ML-r²SCAN+U gives Ta2V4O9 (space group P321) a hole effective mass mh* of 13.5 m₀.